Rough figures, taken from calculations and perturbed at random

Crystal & Space group & Case & Functional & Eb (neutral defects, energy cost of separating the pair) [eV] \\
\hline
monoclinic HfO2 & P21/c & C on O's site next to La on Hf's site & approximate DFT-HSE06 & 3.62 \\